Surrogate-model predictions

Crystal  Functional  Remark  Ideal work of separation (W_sep) [J/m²]
FePt(101) covered by TiRe(110)  estimated r2SCAN+rVV10  -  4.78
P4/nmm CuMnAs(001) on P6/mmm ThNi2(10-11)  estimated r2SCAN+rVV10  -  3.14
YNi2(100) covered by Nb5Se4(100)  estimated r2SCAN+rVV10  -  1.57
NiSb2(110) covered by YSi(111)  estimated r2SCAN+rVV10  -  2.18
MgI2(01-11) covered by La2O2Se(01-11)  estimated r2SCAN+rVV10  -  0.88
Fm-3m AgBr(100) on Fm-3m RbCl(100)  estimated r2SCAN+rVV10  -  0.32
ZrSiO4(100) covered by NbSb2(20-1)  estimated r2SCAN+rVV10  this method failed a lab check: work of separation  0.54
Ba2NF(10-14) covered by TiAl(110)  estimated r2SCAN+rVV10  this method failed a lab check: work of separation  1.76
CuAl2(211) covered by ZrTe(11-20)  estimated r2SCAN+rVV10  -  1.89
RbTmS2(0001) covered by Ni3Sn4(20-1)  estimated r2SCAN+rVV10  this method failed a lab check: work of separation  0.45
AuZn(111) covered by SrPd2(100)  estimated r2SCAN+rVV10  -  2.61
Ti2AlC(0001) covered by Mg(10-11)  estimated r2SCAN+rVV10  -  2.58